| Compound | Symmetry | Case | Theory | Remark | Result |
|---|---|---|---|---|---|
| orthorhombic BaZrN2 | Cmce, #64 | C substituting for N | ML-HSE06 | further charges may be stable | transition level above valence band (+1/0) 0.5 eV |
| amorphous FeCoSc (atomic ratio Fe:Co:Sc = 42:37:21) | - | - | ML-r2SCAN | a learned potential made the glass | density 6.6 g/cm³ |
| orthorhombic Ba16Na7LiSb8O8 | Pnma, #62 | carriers: both | ML-HSE06 with spin-orbit coupling where it matters, averaged at 300 K, over all directions | - | mean hole mass in HSE06 0.5 mₑ |
| Na2SrCoV2O8 | P21/c | (11-1) surface | ML-r²SCAN+U | - | surface energy 0.7 J/m2 |
| orthorhombic BaIn2NbF8 | Ibca, #73 | - | ML-r2SCAN | - | mean electron effective mass 7 m_e |
| LaCuOSe | P4/nmm | Bi on Se's site, in the growth that favours it most | ML-r²SCAN with HSE06 band edges | further charges may be stable | formation energy with Fermi level in mid gap 2.2 eV |
| MoSi2N4 monolayer contacted by Bi(0001) | - | - | ML-r²SCAN+rVV10 | - | unrelaxed work of separation 0.2 J/m² |
| Li(110) on Pd2Si(11−21) (Fe2P structure) | - | - | ML-r²SCAN+rVV10 | this method failed a lab check | work of separation 2.3 J/m² |
| cubic ZnGa2O4 | Fd-3m, #227 | N substituting for O, in the growth that favours it most | ML-r²SCAN with HSE06 band edges | further charges may be stable | formation energy with Fermi level in mid gap 2.6 eV |
| KRaVO4 | Pnma | - | ML-r2SCAN | - | hole mass 5 m_e |
| amorphous LuTaO4 on 3C-SiC | - | - | ML-r²SCAN with hybrid band edges | a learned potential made the glass; this method failed a lab check | electron barrier 2.1 eV |
| monoclinic Sr(SCN)2 (100) | C2/c, #15 | - | ML-r2SCAN | - | ionization energy 6.8 eV |
| orthorhombic Ta4SnC2 | Cmcm, #63 | - | ML-r2SCAN | - | shear modulus 87 GPa |
| monoclinic Sn(NO3)4 | P2_1/c, #14 | v_O migration, ion charge: -2, path: the easiest | ML-r²SCAN+U+rVV10 on a learned potential's paths | - | migration barrier 0.7 eV |
| KNbO3/YSc0.5Lu0.5O3 heterojunction grown on SrSnO3(001) | - | - | an ML model of a dielectric-dependent hybrid + spin-orbit coupling | this method failed a lab check | electron barrier from the first layer into the second 3.8 eV |
| Pt | - | Cr at infinite dilution | ML-r2SCAN | - | heat of solution from its element -1.5 eV |
| NdGaO3(110) on rhombohedral MoS2(0001) | - | - | ML-r²SCAN+rVV10 | this method failed a lab check | work of separation 0.4 J/m² |
| orthorhombic MgZnS2 | Pnma, #62 | - | ML-SCAN | - | formation energy -1.3 eV/atom |
| Zn/6H-SiC(000-1) interface | - | - | ML-r²SCAN with HSE06 band edges | this method failed a lab check | electron barrier 2.5 eV |
| amorphous GaGeAsSe (atomic ratio Ga:Ge:As:Se = 26:17:39:18) | - | - | ML-r²SCAN+D3 | a learned potential made the glass | predicted gap without tail states 1.5 eV |
| amorphous TiGeSbS (atomic ratio Ti:Ge:Sb:S = 20:14:36:30) | - | - | ML-r²SCAN+rVV10 | a learned potential made the glass | Young's modulus 42 GPa |
| a-SiO2/a-HfO2 (oxide layer: 75% Gd + 25% Sm) | - | - | ML-r2SCAN | a learned potential made the glass; this method failed a lab check; the HfO2 is largely crystalline | threshold shift -0.46 V |
| orthorhombic RhAs2 | Cmce, #64 | - | ML-r2SCAN | - | shear modulus 79 GPa |
| monoclinic CsRbZr4Cl18 | P2/c, #13 | - | ML-r²SCAN+rVV10 | - | mean electron effective mass 9 m_e |
| K4Zn2SiSe3S3 | P1 | - | ML-HSE06 | - | predicted band gap 3.6 eV |
| monoclinic Ti2CuAu2 | C2/m, #12 | - | ML-PBEsol + spin-orbit coupling | - | phonon-limited resistivity at 300 K 52 μΩ cm |
| cubic K2TiCl6 | Fm-3m, #225 | - | ML-r²SCAN+rVV10 | without LO-TO splitting | highest zone-center phonon frequency 354 cm-1 |
| K4B6As11 | F23 | temperature: 300 | ML-r2SCAN | - | mean lattice thermal conductivity with one isotope of each element at 300 K by the Boltzmann equation in r2SCAN 0.4 W/(m K) |
| tetragonal CaPd8O4 | I4/mmm, #139 | - | ML-r2SCAN | - | plasma frequency 2.4 eV |
| amorphous Sn88Mg8Ga4 oxide | - | - | ML-r²SCAN+rVV10 | a learned potential made the glass | formation energy -1.8 eV/atom |
| perovskite-type RbTaO3 (211) | - | - | ML-r²SCAN+rVV10 | - | ionization energy 6.1 eV |
| triclinic CaCo3Cu3O5F19 | P1, #1 | - | ML-r²SCAN+U+rVV10 | - | formation energy -1.7 eV/atom |